Machine-learning estimates, not calculations

antiferrodistortive SrTiO3, nearest-neighbor pair of Sn on the Sr site and Cd substituting for Sr by ML-predicted HSE06 (remark: shallow levels aren't counted) → thermodynamic charge transition level (+2/0) from the valence band 2.63 eV
monoclinic HfO2, first-neighbour pair formed by Mn substituting for Hf and the Ba-on-Hf substitution by ML-estimated HSE06 → binding energy (positive if they attract) (Fermi level at mid-gap) 0.27 eV
β-Ga2O3, substitutional Ge on the Ga site next to Ga at an interstitial site by surrogate HSE06 → binding energy in the neutral charge state 0.22 eV
rutile GeO2 (P42/mnm), first-neighbour pair formed by I occupying one O site and an interstitial Be atom by ML-HSE06 → equilibrium binding energy at mid-gap -0.62 eV
monoclinic ZrO2, nearest-neighbor pair of an O_i interstitial and a P_Zr substitution by ML-predicted HSE06 → stabilization energy of the pair in P_Zr(-1) + O_i(-2) → P_Zr–O_i(-3) 0.4 eV
wurtzite GaN, V_N-Be_i complex by estimated HSE06 → binding energy (positive if they attract) (v_N(+1) + Be_i(+2) → v_N–Be_i(+3)) -0.49 eV
Hf0.5Zr0.5O2 in hafnia's polar orthorhombic form, with Hf and Zr in alternate (001) planes, complex of Mg occupying one Zr site and one Sb atom in place of a host Zr atom at nearest-neighbour separation by estimated HSE06 → neutral binding energy 3.55 eV
SnO, W interstitial, q = +3, tetragonal by estimated HSE06 → activation energy for migration 1.21 eV
CdTe (F-43m), C migration by the interstitial mechanism, zinc-blende, charge 0 by ML-estimated r2SCAN → kinetic barrier to long-range diffusion 0.67 eV
beta-Si3N4 (P63/m), O occupying one N site adjacent to a single Nb atom replacing Si by surrogate HSE06 → complex binding energy, Nb_Si(-2) + O_N(-1) → Nb_Si–O_N(-3) 1.72 eV
diamond cubic Si, complex of a fluorine interstitial and a Na_i interstitial by surrogate HSE06 → binding energy of the pair in charge state 0 0.82 eV
bixbyite In2O3 (Ia-3), Y on In's site next to a vacancy of In by estimated HSE06 (remark: shallow levels aren't counted) → transition level above valence band (0/-3) 2.14 eV
anatase TiO2, nearest-neighbor pair of a Zr atom occupying a Ti site and a Sn_Ti substitution by ML-predicted HSE06 → binding energy in the neutral charge state -0.06 eV
rhombohedral LaAlO3, nearest-neighbor pair of a silicon atom occupying an aluminum site and carbon substituting for oxygen by ML-estimated HSE06 → binding energy in the neutral charge state 3.11 eV
α-Al2O3, La on Al's site next to interstitial C by ML-predicted HSE06 → complex binding energy, La_Al(0) + C_i(-1) → La_Al–C_i(-1) 0.57 eV
3C-SiC, complex of one Mn atom in place of a host C atom and the I-on-Si substitution at nearest-neighbour separation by ML-HSE06 (remark: shallow levels aren't counted) → location of ε(+2/+1) above the valence band edge 1.15 eV
InGaZnO4 (P2/m), H_i defect directly beside Sn at a site normally held by Ga, an ordered alloy by ML-HSE06 → binding energy for Sn_Ga(+1) + H_i(+1) → Sn_Ga–H_i(+2) -0.36 eV
AlN, substitutional Hf on the Al sublattice diffusing with a Al vacancy with charge -2, wurtzite by estimated r2SCAN → hopping barrier for long-range diffusion 2.74 eV
α-quartz SiO2, Ca_Si-Na_i complex by estimated HSE06 → fixed-charge binding energy (q = +2) 0.18 eV